Within ML-r²SCAN, with HSE06's ε∞, HfGe$_3$W$_4$O$_{16}$ (P2/c, No. 13) is found to have a static dielectric constant of 18.7.
1L-PtSe$_2$ supported on Au(110) was studied in ML-r²SCAN+rVV10 with HSE06 band edges (remark: this method failed a lab check), where its electron barrier equals 0.79 eV.
Within ML-r²SCAN+D3, a-GaSiSe (atomic ratio Ga:Si:Se = 24:10:66) (remark: a learned potential made the glass) is found to have a formation energy of -0.46 eV/atom.
Within ML-r²SCAN+rVV10 with HSE06 band edges, the LiH(100)/BiFeO$_3$(11$\bar{2}$0) heterojunction is found to have a valence offset (film less substrate) of 1.00 eV.